Calculated results with some random noise added

Formula, Space group, System, Functional, Remark, Result
wurtzite AlN, P63mc, Ga on Al's site next to a vacancy of Al, approximate HSE, Ga_Al–v_Al can rearrange into a lower defect, ε(+/0) − E_v 0.74 eV
monoclinic HfO2, P21/c, Sc on Hf's site next to Sr on Hf's site, approximate HSE, the host may rearrange around Sc_Hf–Sr_Hf(-1); the host may rearrange around Sr_Hf(0), association energy for (Sc_Hf–Sr_Hf)[-] from Sc_Hf[-] + Sr_Hf[0] (> 0 is attractive) 1.15 eV
wurtzite GaN, P63mc, Fe on Ga's site next to Li on Ga's site, approximate HSE, -, association energy for neutral pair from neutral constituents (> 0 is attractive) 0.47 eV